Estimates from a network trained on simulations for known or invented materials (not first-principles results):

Calculations on amorphous Si26Ge19S46Ga9 with ML-r2SCAN+D3 (remark: a learned potential made the glass) yield a ΔE_form of -0.33 eV atom⁻¹.

With ML-r2SCAN+rVV10, we obtain for Pnma Sb2S3(101) on Cmc21 Bi2GeO5(100) (remark: this method failed a lab check) a W_sep of 0.56 J/m2.

With ML-r2SCAN with hybrid band edges, we obtain for a-Ca0.9Ti0.1O1.1/Ge7Sn (remark: a learned potential made the glass; this method failed a lab check) a CBO (Ca0.9Ti0.1O1.1 relative to Ge7Sn) of 2.70 eV.

Calculations on Cu2PoO4 in I4_1/a with ML-r2SCAN+U+rVV10 yield an incompressibility of 163 GPa.